Properties predicted by machine learning for materials that may not exist.

ML-r2SCAN+rVV10 predicts that the (110) surface plane of Ag<sub>6</sub>TaVSe<sub>8</sub> (space group No. 115) (from the bulk band edges) has an ionization potential of 4.43 eV.
ML-r2SCAN+rVV10 predicts that the (01-12) surface plane of PbZnH<sub>6</sub>F<sub>12</sub> (space group No. 148) (from the bulk band edges) has an ionization potential of 10.11 eV.
ML-r2SCAN+rVV10 predicts that the (11-20) surface plane of Ba<sub>2</sub>GeSe<sub>2</sub>S<sub>2</sub> (space group No. 156) (from the bulk band edges) has an ionization potential of 4.74 eV.
ML-hybrid DFT (HSE06) predicts that the (001) surface plane of NdSc<sub>2</sub>In<sub>3</sub>Se<sub>6</sub> (space group No. 12) (from the bulk band edges) (remark: 4f levels left out) has an ionization potential of 3.76 eV.
ML-r2SCAN+U gives the (010) surface plane of C<sub>9</sub>H<sub>6</sub>N<sub>3</sub>O<sub>7</sub>Tb (space group No. 2) (from the bulk band edges) (remark: 4f levels left out) an ionization potential of 6.67 eV.
ML-DFT (r2SCAN) gives the (110) surface of CaCu2O3 (space group Cmmm) (from the bulk band edges) an ionization potential of 4.75 eV.
ML-hybrid DFT (HSE06) predicts that the (210) surface plane of PbNpF<sub>6</sub> (space group No. 225) (from the bulk band edges) has an ionization potential of 7.88 eV.
ML-r2SCAN+U predicts that the (010) surface plane of Li<sub>4</sub>CoO<sub>4</sub> (space group No. 2) (from the bulk band edges) has an ionization potential of 5.34 eV.